| formula | theory | remark | work of separation [J m⁻²] |
|---|---|---|---|
| orthorhombic BaTiO₃(010)/Na₂Se(111), coincidence cell 2 | ML-r2SCAN+rVV10 | this method failed a lab check | 0.5 |